Estimates, from a fitted model

# ML-estimated formation enthalpy [eV/atom]; ML-estimated Youngs modulus [gigapascals]; ML-estimated melting temperature [K]; ML-estimated hardness [gigapascals]; ML-estimated volume per atom [Å³]
Ni2Ge -0.31 135 1310 3.81 11.61
NaBrF4 -1.63 25.0 424 0.80 15.23
RbCdI3 -1.13 18.3 664 0.51 39.9
Nb2As5 -0.51 208 1644 7.5 18.14
PdRb2F4 -2.42 32.8 942 1.35 20.0
CoSb2.72Ga0.2 -0.16 141 1071 5.8 21.8
GeW3 0.00 374 2570 12.2 15.20
ReSiCl8 -1.03 15.3 406 1.40 26.6